{"formula": "a-(HfO2)0.5(ZrO2)0.286(SiO2)0.194(Ta2O5)0.02", "xc": "ML-r2SCAN", "remark": "a learned potential made the glass", "static dielectric constant ε0": 16.4}
{"formula": "a-Ta32As44Se24 (at.%)", "xc": "ML-r2SCAN", "remark": "a learned potential made the glass", "static dielectric constant ε0": 17.9}
{"formula": "a-As36Sb19Te26Se19 (at.%)", "xc": "ML-r2SCAN", "remark": "a learned potential made the glass", "static dielectric constant ε0": 25.9}
{"formula": "a-(ZnO)0.596(WO3)0.213(In2O3)0.064(SnO2)0.128", "xc": "ML-r2SCAN", "remark": "a learned potential made the glass", "static dielectric constant ε0": 14.7}
{"formula": "amorphous Si56H29Ba15 oxynitride with 48% N", "xc": "ML-r2SCAN", "remark": "a learned potential made the glass", "static dielectric constant ε0": 8.2}
{"formula": "a-(Al2O3)0.344(Y2O3)0.219(HfO2)0.266(ZrO2)0.172", "xc": "ML-r2SCAN", "remark": "a learned potential made the glass", "static dielectric constant ε0": 15.1}
{"formula": "a-(HfO2)0.71(Al2O3)0.271(Nb2O5)0.019", "xc": "ML-r2SCAN", "remark": "a learned potential made the glass", "static dielectric constant ε0": 15.2}
{"formula": "a-As57S43 (at.%)", "xc": "ML-r2SCAN", "remark": "a learned potential made the glass", "static dielectric constant ε0": 10.3}